Properties predicted by machine learning for possibly hypothetical materials (not simulated directly).

1. AgNpO₄ [P2₁/c, no. 14]: ML-r²SCAN shifted to the HSE06 gap with spin–orbit coupling direct absorption onset at α = 10 μm⁻¹ 2.18 eV
2. CrInS₅ [R3m, no. 160]: ML-HSE estimated band gap with SOC 1.09 eV
3. Nb₄Ir₂Pt [Fd3̄m, no. 227]: ML-r²SCAN R(633 nm) 58.2 %
4. La3SbIn [C2/m]: ML-r²SCAN interband imaginary permittivity ε″ at 5 eV 7.36